These calculated values have been blurred a little, so none is exact

Formula	Space group	System	Functional	Remark	Result
4H-SiC	P63mc	Si-vacancy-assisted migration of Si-site Sn, net charge 0, unpaired electrons: 2	approximate HSE	-	energy barrier for migration within the (0 0 1) plane 5.53 eV
monoclinic ZrO2	P21/c	N–Si defect pair (N_O–Si_Zr)	approximate HSE	N_O–Si_Zr(+4) has rearranged away from the named sites	E(+3/+4) - E_VBM 1.01 eV
o-HfO2	Pca21	Si–Ta defect pair (Si_Hf–Ta_Hf)	approximate HSE	some electrons of Si_Hf–Ta_Hf(-7) may be the host's own; Si_Hf–Ta_Hf(-7) may not be converged; some electrons of Ta_Hf(-5) may be the host's own; Ta_Hf(-5) may not be converged	pairing energy for Fermi energy at the conduction band edge (energy released on pairing) -0.93 eV